Crystal; Space group; Method; Interband contribution to ε_2 at 1.25 eV
Sc6PtAg5; Cmmm; ML-DFT (r2SCAN); 8.4